Learned estimates of DFT results for possibly hypothetical materials.

We ran ML-r2SCAN+rVV10 on BaSrIn4Te8 (P4cc) (at 300 K) and found that its median lifetime (heat carriers) is 9 ps. We ran ML-r2SCAN on BaCu2HfS4 (R3, no. 146) (300 K) and found that its median lifetime (heat carriers) is 8 ps.